{"compound": "MgGa₂SiO₆", "space_group": "P2₁/c, no. 14", "method": "ML-PBEsol+U", "remark": "without LO-TO splitting", "highest zone-center phonon [cm⁻¹]": 863}
{"compound": "amorphous Pr2Sn2O5 on GaSb", "method": "ML-r²SCAN with hybrid band edges", "remark": "a learned potential made the glass; this method failed a lab check; 4f levels left out", "electron barrier [eV]": 0.77}
{"compound": "Ba₄Bi₂N", "space_group": "I4/mmm, no. 139", "method": "ML-r²SCAN+rVV10", "shear modulus [GPa]": 15.0}
{"compound": "BaCaHgSb₂", "space_group": "Cmc2₁, no. 36", "system": "Sb vacancy", "method": "ML-r²SCAN+rVV10 with HSE06 band edges", "remark": "further charges may be stable", "transition level above valence band (+1/0) [eV]": 0.40}
{"compound": "Hf₂Ir₅Be₂In", "space_group": "P4/mbm, no. 127", "method": "ML-r²SCAN, quasi-harmonic to first order", "mean linear thermal expansion at 300 K by r2SCAN [10⁻⁶/K]": 7.5}
{"compound": "Zr₁₂Ni₆In (1 1 0) surface", "space_group": "Im3̄, no. 204", "method": "ML-DFT-r2SCAN", "work function [eV]": 3.78}
{"compound": "Ba₄P₂O (1 0 3) surface", "space_group": "I4/mmm, no. 139", "system": "from the bulk band edges", "method": "ML-DFT-HSE06", "ionization energy [eV]": 1.96}
{"compound": "Ir", "space_group": "Fm3̄m, no. 225", "system": "isolated S solute atom", "method": "ML-DFT-r2SCAN", "heat of solution from its element [eV]": 2.83}
{"compound": "Gd₂O₃ (1 1 1) surface", "space_group": "Ia3̄, no. 206", "method": "ML-DFT-r2SCAN", "ionization energy [eV]": 5.39}
{"compound": "film of In(101) on SrCuAs(112̄0), fit 3", "method": "ML-r²SCAN+rVV10 with HSE06 band edges", "remark": "this method failed a lab check", "electron barrier [eV]": 0.42}
{"compound": "Ba₂UOsO₆", "space_group": "Fm3̄m, no. 225", "method": "ML-DFT-r2SCAN", "shear modulus [GPa]": 65}
{"compound": "Li2HgSI2", "space_group": "Cmc21", "method": "ML-r²SCAN+rVV10", "remark": "without LO-TO splitting", "highest zone-center phonon [cm⁻¹]": 421}
{"compound": "Yb3Bi6BrCl2O12", "space_group": "Pmmn", "method": "ML-r²SCAN and HSE06", "static dielectric constant": 25.3}
{"compound": "amorphous 82.5TeO₂-13Y₂O₃-4.5TiO₂ (mol%)", "method": "ML-r²SCAN+rVV10", "remark": "a learned potential made the glass", "Young's modulus [GPa]": 50.1}
{"compound": "Mg2Tl6PbBr12", "space_group": "I-4", "method": "ML-r²SCAN+rVV10", "electron effective mass [electron masses]": 0.93}
{"compound": "Rb₂Ag(SeClMg)₃ (0 1 0) surface", "space_group": "P2₁/c, no. 14", "system": "from the bulk band edges", "method": "ML-DFT-HSE06", "ionization energy [eV]": 5.35}